A fitted model's guesses for possibly hypothetical materials (not simulated directly)

When Pt$_{9}$RuHf$_{2}$ [No. 123] is calculated with ML-r2SCAN, the maximum plasma frequency is 3.34 eV. We ran ML-r²SCAN+U on ZnLaO$_{4}$ [No. 141] and found that its maximum plasma frequency is 1.74 eV. We ran ML-r2SCAN on Pd3CuSn2 [Ibam] and found that its maximum plasma frequency is 5.65 eV. We ran ML-r2SCAN on Au$_{5}$Ag$_{5}$Y$_{2}$ [No. 141] and found that its maximum plasma frequency is 4.75 eV. When Ti2FeIr2CuIn2 [P-4m2] is calculated with ML-r2SCAN, the maximum plasma frequency is 3.36 eV. We ran ML-r2SCAN on AgMgSc$_{4}$ [No. 123] and found that its maximum plasma frequency is 3.39 eV. When Y3NiTe [C2/m] is calculated with ML-r2SCAN, the maximum plasma frequency is 2.39 eV. We ran ML-r2SCAN on Ga$_{3}$CuPd$_{4}$Sr$_{2}$ [No. 115] and found that its maximum plasma frequency is 5.09 eV. When Zn$_{5}$Zr [No. 12] is calculated with ML-r2SCAN, the maximum plasma frequency is 5.45 eV. We ran ML-r2SCAN on Al$_{4}$SnAg$_{3}$Sr$_{2}$ [No. 119] and found that its maximum plasma frequency is 5.37 eV. When Zn$_{2}$Sr$_{4}$TlO$_{9}$ [No. 42] is calculated with ML-r²SCAN+U, the maximum plasma frequency is 1.67 eV. When LaZr3NiIr3 [R3] is calculated with ML-r2SCAN, the maximum plasma frequency is 2.54 eV. When Au$_{2}$CuFeZn$_{3}$HfCa$_{2}$ [No. 156] is calculated with ML-r2SCAN, the maximum plasma frequency is 3.23 eV. We ran ML-r2SCAN on SrSGe [P63/mmc] and found that its maximum plasma frequency is 2.83 eV. When NiCa [No. 166] is calculated with ML-r²SCAN+rVV10, the maximum plasma frequency is 3.85 eV. When Sc$_{4}$AuSe$_{2}$O [No. 10] is calculated with ML-r2SCAN, the maximum plasma frequency is 3.03 eV. We ran ML-r2SCAN on Au$_{12}$Ag$_{15}$Cu$_{5}$ [No. 123] and found that its maximum plasma frequency is 7.69 eV. We ran ML-r2SCAN on Cr$_{3}$Al$_{2}$MnTa$_{3}$Se$_{11}$ [No. 12] and found that its maximum plasma frequency is 1.47 eV. We ran ML-r2SCAN on AlZrHf$_{2}$ [No. 10] and found that its maximum plasma frequency is 3.47 eV. We ran ML-r2SCAN on Ag3Zn7Ga [P3m1] and found that its maximum plasma frequency is 7.30 eV. When W2SiAs [R3m] is calculated with ML-r2SCAN, the maximum plasma frequency is 5.46 eV. We ran ML-r2SCAN on La2Ni3AgAs4 [P-4m2] and found that its maximum plasma frequency is 3.53 eV. When ZnRh$_{4}$Ba$_{2}$As$_{3}$ [No. 115] is calculated with ML-r2SCAN, the maximum plasma frequency is 3.54 eV. We ran ML-r2SCAN on Ni$_{5}$CrTi$_{2}$B$_{2}$ [No. 149] and found that its maximum plasma frequency is 2.39 eV.